Estimated by a model fitted to DFT

According to estimated HSE06 hybrid DFT, a complex of substitutional indium on the zinc site and substitutional niobium on the zinc site (In_Zn–Nb_Zn) in zinc oxide (remark: shallow levels aren't counted) has a transition level above valence band (+4/+3) of 1.1 eV.
According to estimated HSE06 hybrid DFT, a complex of substitutional rhenium on the gallium site and substitutional yttrium on the gallium site (Re_Ga–Y_Ga) in gallium nitride (remark: shallow levels aren't counted) has a transition level above valence band (+3/+2) of 0.63 eV.